Please note that all values here are machine-learned estimates of the indicated method's results, not actual calculations or measurements. Some random noise has been added.

Result for the Be–Cd complex (Be(Si)–Cd(Si)) in zinc-blende SiGe (ordered alloy), estimated HSE06 level, pair binding energy (isolated defects minus complex) for neutral pair from neutral constituents: 0.9 eV.
With estimated HSE06, the association energy (neutral pair from neutral constituents, positive = bound) for the (V_Ge + Cuᵢ) complex in zincblende Si₀.₅Ge₀.₅ (modeled as an ordered alloy) is 2.93 eV.
The estimated HSE06 functional places the complex binding energy (neutral pair from neutral constituents, isolated defects minus complex) for interstitial S next to interstitial W in diamond cubic Si (Fd-3m) at 0.6 eV.
For the overall binding energy for the vacancy-dopant cluster BSe2V in diamond-cubic Ge (Fd-3m) (remark: all defects neutral), the estimated HSE06 value is 4.4 eV.
What does estimated HSE06 give for the binding energy (energy released on pairing) for neutral pair from neutral constituents of interstitial N next to interstitial O in zinc-blende SiGe (F-43m, an ordered alloy)? about 1.5 eV.
The short answer is that the estimated HSE06 pairing energy (neutral pair from neutral constituents, energy cost of separating the pair) for a complex of Ga on a lattice site and Sc on a lattice site in diamond cubic silicon is about 0.5 eV.
Question: For a single Au interstitial bound to a vacancy whose nearest neighbours include one In in Si, what is the trap binding energy (last interstitial only, all species neutral, positive if trapped) in estimated HSE06? Answer: 4.50 eV.
The estimated HSE06 data give the interstitial binding energy (relative to the existing neutral cluster and a distant neutral interstitial, positive if bound) for a single H interstitial attached to a dopant-vacancy complex of composition Be2V in diamond cubic silicon as about 2.38 eV.
